Read every value below as a machine-learned estimate of what the stated method would give, not as a calculation or measurement. Some random noise has been added.

As for Nb(110) bonded to LiF(110) with N at an areal density of 9.0 nm^-2 in between (remark: not checked against measurements), the work of separation after relaxation with surrogate DFT-r2SCAN comes out at about 1.32 J/m².
The surrogate DFT-HSE06 result for the binding energy (energy released on pairing) for neutral defects of the gallium-gold pair (Ga_{Si}–Auᵢ) in Si is 0.6 eV.
Property: E_bind (isolated defects minus complex) for neutral pair from neutral constituents; system: the scandium-gold pair (Sc_i–Au_Si) in zinc blende SiGe (F-43m, an ordered alloy); surrogate DFT-HSE06 value: 2.1 eV.
With surrogate DFT-r2SCAN, the interfacial work of separation for an overlayer of Ag(111) on IrO2(110) with 1.2e15 O atoms per square centimetre at the buried interface (remark: not checked against measurements) is 1.29 J/m².
The table lists the surrogate r2SCAN+rVV10 relaxed work of separation (cost per unit area of detaching the film, with the impurity on the more favourable face) for SrF2(111) covered first with 1.3e15 H atoms per square centimetre and then with Sb(0001) (remark: this method failed a lab check: a work of adhesion's change between two substrates) as 0.4 J/m².
Result for Ba on Si's site next to O on Ge's site in zinc-blende SiGe (F-43m, an ordered alloy), surrogate DFT-HSE06 level, binding energy (positive if they attract) (between neutral defects): 3.4 eV.
When Te occupying one Si site at the Si(111) face beneath a layer of Ca (remark: an idealized interface) is treated with surrogate DFT-r2SCAN, the dopant segregation energy (positive if the dopant prefers the semiconductor interior to every interface site) is -1.66 eV.
[surrogate DFT-HSE06] The full dissociation energy (cost of separating the cluster into a vacancy and individual dopants, all neutral) for the Se2AsV complex in diamond cubic Si (Fd-3m, cubic) is about 7.1 eV.
Density functional theory with surrogate r2SCAN+rVV10 puts the film-substrate work of separation (including relaxation, with the impurity remaining on the surface where it is more stable) for TiN(001) covered first with 7.8 N atoms per square nanometre and then with Nb(110) (remark: this method has passed no lab check, and failed one on pairs that react) at 2.0 J/m².
